At the ML-DFT (r2SCAN) level, Ti2Pd2Cu2InRh (P-4m2) shows an estimated band gap of 0.00 eV.